Estimated by a model fitted to DFT

estimated r2SCAN+rVV10 gives bcc potassium(110)/hexagonal lanthanum fluoride selenide (101̄2) (remark: this method failed a lab check: work of separation) a work per unit area to separate the interface into two free surfaces of 0.8 J/m2.